Properties predicted by machine learning.

Zn6CuPd5 (Cmmm); ML-r2SCAN meta-GGA; lowest plasma frequency 6.02 eV
Mn6Sc7 (C2/m); ML-r2SCAN meta-GGA; lowest plasma frequency 0.93 eV
AlZnPd (I4mm); ML-r2SCAN meta-GGA; lowest plasma frequency 6.31 eV
V2MnMg2Se6 (C2/m); ML-r2SCAN meta-GGA; lowest plasma frequency 0.44 eV
V14WAl (P-62m); ML-r2SCAN meta-GGA; lowest plasma frequency 2.88 eV
Co3MnSb12 (R-3); ML-r2SCAN meta-GGA; lowest plasma frequency 1.37 eV
Ga6Zn6ScY (P-1); ML-r2SCAN meta-GGA; lowest plasma frequency 3.97 eV
Sn3Sc9Te4As2S3 (Pm); ML-r2SCAN meta-GGA; lowest plasma frequency 0.94 eV
GaLaZr2 (P4/mmm); ML-r2SCAN meta-GGA; lowest plasma frequency 3.34 eV
Al3Rh4Ba2Si (P-4m2); ML-r2SCAN meta-GGA; lowest plasma frequency 2.33 eV
GaPtMg2La (I4mm); ML-r2SCAN meta-GGA; lowest plasma frequency 4.40 eV
Ga7Au2Hf3 (R-3m); ML-r2SCAN meta-GGA; lowest plasma frequency 3.09 eV
PdIr8Hg28Ga8Sc (C2/m); ML-r2SCAN meta-GGA; lowest plasma frequency 2.47 eV
Hf4TaC3N2 (R-3m); ML-r2SCAN meta-GGA; lowest plasma frequency 5.48 eV
Pd4Rh3Tc2 (C2/m); ML-r2SCAN meta-GGA; lowest plasma frequency 3.24 eV
ScBi3O7 (P63/mmc); ML-r2SCAN+U; lowest plasma frequency 0.97 eV
VNb2Se8S (P21/m); ML-r2SCAN+rVV10; lowest plasma frequency 0.38 eV
Si9Ge2MoRu15 (P3); ML-r2SCAN meta-GGA; lowest plasma frequency 1.60 eV
Sn2Mg5 (C2/c); ML-r2SCAN meta-GGA; lowest plasma frequency 3.41 eV
Ni8PdSc3 (R3m); ML-r2SCAN meta-GGA; lowest plasma frequency 2.64 eV
Ir4Ti3Mg (R-3m); ML-r2SCAN meta-GGA; lowest plasma frequency 3.32 eV
BiGdTe (P4/nmm); ML-r2SCAN meta-GGA; lowest plasma frequency 0.67 eV
Ga5Pt2Mg4 (P2/m); ML-r2SCAN meta-GGA; lowest plasma frequency 4.99 eV
Pt7SnCu28Co22La17 (P-4m2); ML-r2SCAN meta-GGA; lowest plasma frequency 1.52 eV